| Formula | Space group | Functional | Static k value |
|---|---|---|---|
| Ge2Al3Au2O12 | P-1 | ML-HSE06 | 10.4 |
| CrPSe | P213 | ML-r2SCAN and r2SCAN+rVV10 | 15.7 |
| Ba24FeMo7O48 | P1 | ML-r2SCAN | 26.5 |
| Rb2ZnC2 | P-3m1 | ML-r2SCAN | 8.8 |
| Li8Sb2Te | P21/m | ML-r2SCAN and HSE06 | 14.7 |
| Mg2ZrO4 | Pbam | ML-r2SCAN0 | 19.5 |
| InGa2F9 | P321 | ML-r2SCAN | 5.96 |
| CsHf2O3N | Imm2 | ML-r2SCAN | 15.5 |
| LaSbTe3 | R3m | ML-r2SCAN and r2SCAN+rVV10 | 48.3 |
| Na7SiBiO8 | I41/a | ML-r2SCANh | 8.4 |
| CuHfSnO5 | Cmc21 | ML-r2SCAN and HSE06 | 12.9 |
| CsBi2At7 | Fmm2 | ML-r2SCAN+rVV10 | 19.1 |
| Lu16O23 | P1 | ML-r2SCANh | 13.6 |
| Ca2HfTiGe2O10 | P-1 | ML-PBE0 | 20.9 |
| KGaSi | P63/mmc | ML-r2SCAN | 16.8 |
| NaSCN | Pnma | ML-r2SCAN | 4.91 |
| Li3NpO4 | I4/mmm | ML-r2SCAN | 20.8 |
| Sr2Ta2O7 | P21/c | ML-r2SCAN | 33.9 |
| Rb3P6N11 | P4bm | ML-r2SCAN | 8.2 |
| K7NbNi12Se18 | P63/m | ML-r2SCAN | 11.4 |
| Cu2HgGeTeS3 | Cm | ML-r2SCAN | 17.7 |
| K3AgBi4Se8 | C2/c | ML-r2SCAN | 62.9 |
| Ca3Lu4O9 | P2/m | ML-r2SCAN0 | 16.9 |
| BiCrBr6 | R-3 | ML-r2SCAN+U and HSE06 | 9.5 |
| MgCr2O7 | P21 | ML-r2SCAN | 5.51 |
| Gd6TiGe7O25 | R-3m | ML-r2SCAN | 22.9 |
| Sr2OI2 | P21/m | ML-r2SCAN | 8.2 |
| Al2Ga4BAs3P4 | P-1 | ML-r2SCANh | 11.0 |
| CsHf2Br9 | P2/c | ML-r2SCAN and r2SCAN+rVV10 | 6.55 |
| ScWO3 | Pnma | ML-r2SCAN+U and HSE06 | 23.7 |
| Al2Fe4Ag2Te3S7 | P312 | ML-r2SCAN | 12.1 |
| LaMgAlS4 | Imma | ML-r2SCAN and HSE06 | 13.9 |